Machine-learning estimates, not calculations

crystal; functional; W_sep [J/m²]
hexagonal Ru(10-11) on a hexagonal TaSi2(10-10) substrate; ML-predicted r²SCAN+rVV10; 4.77
β-Ta2N(10-10) on an orthorhombic V2C(110) substrate; ML-predicted r²SCAN+rVV10; 5.07